# Values estimated by a neural network (not simulated directly)

[ML-r²SCAN] Ca2TiS4 [I4/mmm], (112) surface, from the bulk band edges: ionisation energy = 5.6 eV
[ML-HSE] WIn₂O₅(111) surface [P2₁/c, No. 14], from the bulk band edges: ionisation energy = 6.0 eV
[ML-r²SCAN] Fe₂GeO₅(110) surface [Cmcm, No. 63], from the bulk band edges: ionisation energy = 6.5 eV
[ML-r²SCAN+rVV10] InZnAgTe₃(010) surface [Cm, No. 8], from the bulk band edges: ionisation energy = 5.0 eV
[ML-HSE] LuNbO4 [C2/c], (010) surface, from the bulk band edges: ionisation energy = 8.6 eV
[ML-HSE] LaSeO₃F(100) surface [P2₁/m, No. 11], from the bulk band edges: ionisation energy = 7.8 eV
[ML-HSE] Ga2Si2O7 [P43212], (100) surface, from the bulk band edges: ionisation energy = 10.0 eV
[ML-HSE] Ta₃ZnCu₄O₁₂(011̄2) surface [R3, No. 146], from the bulk band edges: ionisation energy = 6.7 eV
[ML-HSE] AuBrF6 [P21], (001) surface, from the bulk band edges: ionisation energy = 10.2 eV
[ML-r²SCAN] Sn₈Ti₁₅ZrO₄₈(201̄) surface [C2, No. 5], from the bulk band edges: ionisation energy = 8.0 eV
[ML-r²SCAN] Na3SrB5O10 [P-1], (011) surface, from the bulk band edges: ionisation energy = 6.1 eV
[ML-HSE] CaCuO₄(010) surface [P1̄, No. 2], from the bulk band edges: ionisation energy = 6.6 eV
[ML-r²SCAN+rVV10] BrCSO₃F₃(022̄1) surface [R3̄, No. 148], from the bulk band edges: ionisation energy = 7.9 eV
[ML-HSE] CaGeF₆(111) surface [P1̄, No. 2], from the bulk band edges: ionisation energy = 11.3 eV
[ML-r²SCAN+rVV10] CaGa₃O₃(OH)₅·H₂O(001) surface [P1̄, No. 2], from the bulk band edges: ionisation energy = 6.9 eV
[ML-r²SCAN+rVV10] RbAlN₄H₈(001) surface [P4/n, No. 85], from the bulk band edges: ionisation energy = 4.3 eV
[ML-HSE] GaCd₂AgS₄(001) surface [I4̄2m, No. 121], from the bulk band edges: ionisation energy = 6.0 eV
[ML-HSE] BiNaS₂(0001) surface [R3̄m, No. 166], from the bulk band edges: ionisation energy = 3.7 eV
[ML-HSE] NaH2SbO4·H2O [P21/m], (10-1) surface, from the bulk band edges: ionisation energy = 8.0 eV
[ML-HSE] AlAs(100) surface [F4̄3m, No. 216], from the bulk band edges: ionisation energy = 5.8 eV
[ML-r²SCAN] Ga₄ZnO₇(401̄) surface [C2/c, No. 15], from the bulk band edges: ionisation energy = 7.8 eV
[ML-HSE] NaGdGe38Te8Se32 [P1], (1-10) surface, from the bulk band edges: ionisation energy = 5.1 eV
[ML-r²SCAN+rVV10] Al₂Te₂S(101̄1) surface [R3̄m, No. 166], from the bulk band edges: ionisation energy = 6.0 eV
[ML-HSE] LiAgSc2O4 [P21/m], (001) surface, from the bulk band edges: ionisation energy = 4.9 eV
[ML-r²SCAN] CuIn3As2Se2 [P-4m2], (114) surface, from the bulk band edges: ionisation energy = 4.8 eV
[ML-HSE] Ce₂N₂Se(101̄0) surface [P3̄m1, No. 164], from the bulk band edges: ionisation energy = 5.9 eV
[ML-HSE] Pr₂CaS₄(001) surface [Pnma, No. 62], from the bulk band edges (remark: 4f levels left out): ionisation energy = 6.3 eV
[ML-HSE] CoZn₄S₅(110) surface [I4̄, No. 82], from the bulk band edges: ionisation energy = 6.8 eV
[ML-HSE] BaGe₇P₁₂(022̄1) surface [R3̄, No. 148], from the bulk band edges: ionisation energy = 5.2 eV
[ML-HSE] BeRaSiAs₁₀(101) surface [I4̄2d, No. 122], from the bulk band edges: ionisation energy = 4.6 eV
[ML-r²SCAN] HfGeO4 [P1], (001) surface, from the bulk band edges: ionisation energy = 8.1 eV
[ML-r²SCAN+U] Mg3S4(CO4)6 [P-1], (010) surface, from the bulk band edges: ionisation energy = 8.5 eV